Values estimated by a neural network for materials that may not exist (not first-principles results).

[an ML model of a learned potential] non-crystalline silicon-tellurium-selenium-sulfur (18 at.% Si, 50 at.% Te, 14 at.% Se and 18 at.% S): mass density = 4.14 g/cm³
[an ML model of a learned potential] amorphous Ta43Sc33Si24 oxide: mass density = 5.14 g/cm³
[an ML model of a learned potential] amorphous Si92Sc6Ta2 oxide: mass density = 2.34 g/cm³
[an ML model of a learned potential] a-Si0.94Y0.06O0.98N0.66: mass density = 2.80 g/cm³
[an ML model of a learned potential] amorphous As56Al33Sr11 oxide: mass density = 3.47 g/cm³
[an ML model of a learned potential] non-crystalline Si32.7Mg6.7O37.6N23: mass density = 2.66 g/cm³
[an ML model of a learned potential] non-crystalline Al-Sr-Si-O (cation ratio Al:Sr:Si = 47:35:18): mass density = 3.39 g/cm³
[an ML model of a learned potential] non-crystalline Si21.5Ta12.6O48N17.8: mass density = 4.47 g/cm³
[an ML model of a learned potential] non-crystalline Si-Y-Ta-Sc-O (cation ratio Si:Y:Ta:Sc = 47:36:12:5): mass density = 4.18 g/cm³
[an ML model of a learned potential] non-crystalline germanium-arsenic-selenium (36 at.% Ge, 9 at.% As and 55 at.% Se): mass density = 4.40 g/cm³
[an ML model of a learned potential] non-crystalline germanium-arsenic-antimony-sulfur (29 at.% Ge, 14 at.% As, 15 at.% Sb and 42 at.% S): mass density = 3.96 g/cm³
[an ML model of a learned potential] non-crystalline Ti-Si-Y-O (cation ratio Ti:Si:Y = 55:33:12): mass density = 3.65 g/cm³